{"compound": "rubidium lithium plutonium sulfide RbLiPuS3", "space_group": "P2_1/m", "method": "ML-r2SCAN+rVV10", "electron effective mass m* [m0]": 12.7}